| Formula | Theory | Remark | Electron barrier height [eV] |
|---|---|---|---|
| MoAl5/silicon(110) interface, with interfacial Pd | ML-r²SCAN with HSE06 band edges | this method failed a lab check | 0.6 |
| titanium digermanide/β-Ga2O3(100) interface | ML-r²SCAN with HSE06 band edges | this method failed a lab check | 0.3 |
| Mg2Cu/germanium(100) interface | ML-r²SCAN with HSE06 band edges | this method failed a lab check | 0.4 |
| tungsten diboride/silicon(100) interface, with interfacial O | ML-r²SCAN with HSE06 band edges | this method failed a lab check | 0.5 |
| VAu2/3C-SiC(100) interface | ML-r²SCAN with HSE06 band edges | this method failed a lab check | 0.4 |
| osmium/aluminum nitride (10-10) interface | ML-r²SCAN with HSE06 band edges | this method failed a lab check | 3.1 |
| Ti3Ir/4H-SiC(000-1) interface | ML-r²SCAN with HSE06 band edges | this method failed a lab check | 1.1 |
| V3B2/gallium arsenide (110) interface | ML-r²SCAN with HSE06 band edges | this method failed a lab check | 0.5 |
| MgAg/SiGe(100) interface | ML-r²SCAN with HSE06 band edges | this method failed a lab check | 0.6 |
| Pt5Ga3/H-terminated diamond(100) interface | ML-r²SCAN with HSE06 band edges | this method failed a lab check | 4.9 |
| holmium/gallium nitride (10-10) interface | ML-r²SCAN with HSE06 band edges | this method failed a lab check; 4f levels left out | 0.7 |
| Ni4B3 on BeTe(110) | ML-r²SCAN with HSE06 band edges | this method failed a lab check | 1.5 |
| Mo3Os/aluminum nitride (0001) interface | ML-r²SCAN with HSE06 band edges | this method failed a lab check | 2.8 |
| YAg/6H-SiC(0001) interface | ML-r²SCAN with HSE06 band edges | this method failed a lab check | 1.1 |
| vanadium/gallium nitride (0001) interface | ML-r²SCAN with HSE06 band edges | this method failed a lab check | 0.5 |
| erbium monosilicide/zinc oxide (0001) interface | ML-r²SCAN with HSE06 band edges | this method failed a lab check; 4f levels left out | -0.6 |
| YPb3 on SiGe(110) | ML-r²SCAN with HSE06 band edges | this method failed a lab check | 0.7 |
| V3Pd on AlN(0001) | ML-r²SCAN with HSE06 band edges | this method failed a lab check | 2.6 |
| titanium diantimonide/cadmium selenide (0001) interface | ML-r²SCAN with HSE06 band edges | this method failed a lab check | -0.3 |
| Ti3AlC2 on AlSb(001) | ML-r²SCAN with HSE06 band edges | this method failed a lab check | 0.9 |
| trimolybdenum silicide/AlGaN2(10-10) interface | ML-r²SCAN with HSE06 band edges | this method failed a lab check | 1.7 |
| MoRh3/AlGaN2(10-10) interface | ML-r²SCAN with HSE06 band edges | this method failed a lab check | 2.2 |
| PtPb4/aluminum phosphide (001) interface | ML-r²SCAN with HSE06 band edges | this method failed a lab check | 0.8 |
| lanthanum monoselenide/aluminum arsenide (001) interface | ML-r²SCAN with HSE06 band edges | this method failed a lab check | 1.0 |
| Ti2N on InAs(001) | ML-r²SCAN with HSE06 band edges | this method failed a lab check | -0.4 |
| NbIr/InGaAs2(001) interface | ML-r²SCAN with HSE06 band edges | this method failed a lab check | -0.1 |
| tungsten monoboride/aluminum antimonide (110) interface | ML-r²SCAN with HSE06 band edges | this method failed a lab check | 0.7 |
| Hf5Si3/3C-SiC(100) interface | ML-r²SCAN with HSE06 band edges | this method failed a lab check | 0.4 |
| nickel diantimonide/aluminum nitride (10-10) interface | ML-r²SCAN with HSE06 band edges | this method failed a lab check | 2.8 |
| Hf2Ni/zinc selenide (001) interface | ML-r²SCAN with HSE06 band edges | this method failed a lab check | 1.0 |
| Yb3Si5/O-terminated diamond(100) interface | ML-r²SCAN with HSE06 band edges | this method failed a lab check | 3.3 |
| Pd5In3/gallium nitride (0001) interface | ML-r²SCAN with HSE06 band edges | this method failed a lab check | 1.1 |